Estimates, from a fitted model

compound | ML-estimated Debye θ [K]
NdRhGe$_{2}$: 276
YMn6Tl2.9P3.1: 267
Lu$_{5}$Ni$_{19}$O$_{6}$: 345
LaSb$_{3}$Os$_{4}$: 262
ZrPt$_{2}$Ge: 225
AlPtAu: 239
SrSnAs: 216
ErZnS$_{2}$: 256